Estimated by a model fitted to DFT

Compound; Space group; Case; Theory; Remark; Result
tetragonal TiSrO3; I4/mcm, no. 140; interstitial aluminum (Al_i) diffusion, q = +3; ML-estimated HSE06 hybrid DFT; -; migration barrier 0.86 eV
HfSiO4; I41/amd, no. 141; beryllium–nickel complex (Be_Si–Ni_i); surrogate HSE06 hybrid DFT; -; Eb (positive means attraction) for neutral defects 6.13 eV
4H-SiC; P63mc; Pt on Si's site next to interstitial C; ML-HSE06 hybrid DFT; shallow levels aren't counted; ε(-1/0) − Ev 1.91 eV
zinc-blende ZnTe; -; aluminum–chromium complex (Al_Zn–Cr_i); ML-estimated HSE06 hybrid DFT; -; Eb (positive means attraction) for neutral defects 0.2 eV
beta-Si3N4; P63/m; I on N's site next to Sr on Si's site; ML-predicted HSE06 hybrid DFT; shallow levels aren't counted; ε(+1/+2) − Ev 0.92 eV
monoclinic HfO2; P21/c; As on Hf's site next to N on O's site; ML-estimated HSE06 hybrid DFT; shallow levels aren't counted; ε(0/+4) − Ev 1.57 eV
wurtzite GaN; -; beryllium–tungsten complex (BeGa–WGa); ML-predicted HSE06 hybrid DFT; -; Eb (positive means attraction) for EF at the CBM 0.3 eV
rutile SnO2; -; magnesium–zinc complex (MgSn–ZnSn); ML-HSE06 hybrid DFT; -; Eb (positive means attraction) for Mg_Sn⁻¹ + Zn_Sn⁻¹ -> (Mg_Sn-Zn_Sn)⁻² 0.85 eV
hexagonal La2O3; P-3m1, no. 164; aluminum–phosphorus complex (AlLa–PO); ML-estimated HSE06 hybrid DFT; shallow levels aren't counted; Ec − ε(+1/+3) 2.67 eV
zinc-blende InP; F-43m, no. 216; fluorine–potassium complex (F_P–K_i); ML-estimated HSE06 hybrid DFT; -; Eb (positive means attraction) for EF at the VBM -0.38 eV
α-quartz SiO2; -; pair made of a carbon substitutional on silicon and vanadium at an interstitial site; ML-HSE06 hybrid DFT; -; Eb (positive means attraction) for neutral defects 1.84 eV
cubic Y2O3; Ia-3, no. 206; sodium–hydrogen complex (Na_Y–H_i); estimated HSE06 hybrid DFT; -; Eb (positive means attraction) for Na_Y⁻² + H_i⁻¹ -> (Na_Y-H_i)⁻³ -0.53 eV